Calculated results with some random noise added

{"formula": "monoclinic ZrO2", "sg": "P21/c", "case": "N on O's site next to Ti on Zr's site", "xc": "approximate HSE", "remark": "N_O–Ti_Zr(+5) may not be converged", "complex binding energy (> 0 is attractive) for N_O^{5+} + Ti_Zr^{0} → (N_O-Ti_Zr)^{5+} [eV]": 0.84}
{"formula": "α-GaN", "case": "defect pair of a substitutional Sn impurity at the Ga site and a N vacancy", "xc": "approximate HSE", "complex binding energy (> 0 is attractive) for n-type limit, E_F = E_c [eV]": 1.37}
{"formula": "baddeleyite-type HfO2", "case": "defect pair of interstitial H and interstitial H", "xc": "approximate HSE", "complex binding energy (> 0 is attractive) for H_i^{+} + H_i^{+} → (H_i-H_i)^{2+} [eV]": -0.14}
{"formula": "anatase (TiO2)", "case": "defect pair of a substitutional Al impurity at the Ti site and a substitutional N impurity at the O site", "xc": "approximate HSE", "complex binding energy (> 0 is attractive) for Al_Ti^{-} + N_O^{5+} → (Al_Ti-N_O)^{4+} [eV]": 0.85}
{"formula": "β-Ga2O3", "sg": "C2/m", "case": "Be on Ga's site next to Hf on Ga's site", "xc": "approximate HSE", "complex binding energy (> 0 is attractive) for neutral defects [eV]": 3.56}
{"formula": "alpha-Al2O3", "sg": "R-3c, #167", "case": "defect pair of a substitutional C impurity at the O site and a substitutional Cl impurity at the O site", "xc": "approximate HSE", "complex binding energy (> 0 is attractive) for E_F = E_v + E_g/2 [eV]": 1.16}
{"formula": "4H-SiC", "case": "defect pair of a substitutional Be impurity at the Si site and interstitial H", "xc": "approximate HSE", "complex binding energy (> 0 is attractive) for neutral defects [eV]": 4.35}
{"formula": "zinc-blende GaAs", "case": "defect pair of a substitutional C impurity at the As site and a substitutional Te impurity at the As site", "xc": "approximate HSE", "complex binding energy (> 0 is attractive) for p-type limit, E_F = E_v [eV]": 0.33}
{"formula": "diamond cubic Si", "sg": "Fd-3m, #227", "case": "defect pair of a Pd substitutional and interstitial H", "xc": "approximate HSE", "complex binding energy (> 0 is attractive) for Pd_Si^{0} + H_i^{-} → (Pd_Si-H_i)^{-} [eV]": 1.66}
{"formula": "ordered Hf0.5Zr0.5O2", "sg": "Pc, #7", "case": "defect pair of a substitutional N impurity at the O site and a substitutional Y impurity at the Hf site, ordered mixed crystal", "xc": "approximate HSE", "remark": "N_O–Y_Hf(+1) is lower with its parts further apart", "complex binding energy (> 0 is attractive) for N_O^{2+} + Y_Hf^{-} → (N_O-Y_Hf)^{+} [eV]": 0.47}
{"formula": "InGaZnO4", "sg": "P2/m", "case": "Li on Zn's site next to N on O's site, an ordered alloy", "xc": "approximate HSE", "remark": "Li_Zn–N_O(+4) has rearranged away from the named sites; Li_Zn–N_O(+4) may not be converged; N_O(+4) may not be converged", "complex binding energy (> 0 is attractive) for Li_Zn^{0} + N_O^{4+} → (Li_Zn-N_O)^{4+} [eV]": 1.34}
{"formula": "tetragonal SrTiO3", "sg": "I4/mcm, #140", "case": "defect pair of a substitutional F impurity at the O site and interstitial H", "xc": "approximate HSE", "remark": "sensitive to the host's soft mode; the perfect host can distort, which the reference lacks", "complex binding energy (> 0 is attractive) for n-type limit, E_F = E_c [eV]": 0.19}
{"formula": "rutile GeO2", "sg": "P4_2/mnm, #136", "case": "defect pair of a substitutional Al impurity at the Ge site and a substitutional Ga impurity at the Ge site", "xc": "approximate HSE", "complex binding energy (> 0 is attractive) for Al_Ge^{-} + Ga_Ge^{-} → (Al_Ge-Ga_Ge)^{2-} [eV]": -0.27}
{"formula": "2H-AlN", "case": "defect pair of a substitutional Be impurity at the Al site and a substitutional Li impurity at the Al site", "xc": "approximate HSE", "complex binding energy (> 0 is attractive) for Be_Al^{-} + Li_Al^{2-} → (Be_Al-Li_Al)^{3-} [eV]": -0.86}
{"formula": "2H-WS2", "sg": "P6_3/mmc, #194", "case": "defect pair of a substitutional Mo impurity at the W site and a S vacancy", "xc": "approximate HSE", "complex binding energy (> 0 is attractive) for Mo_W^{0} + V_S^{-} → (Mo_W-V_S)^{-} [eV]": 0.37}
{"formula": "zinc-blende CdTe", "case": "defect pair of a substitutional Cl impurity at the Te site and a substitutional Cl impurity at the Te site", "xc": "approximate HSE", "remark": "the host may rearrange around Cl_Te–Cl_Te(0)", "complex binding energy (> 0 is attractive) for Cl_Te^{+} + Cl_Te^{+} + 2 e⁻ → (Cl_Te-Cl_Te)^{0} [eV]": 0.37}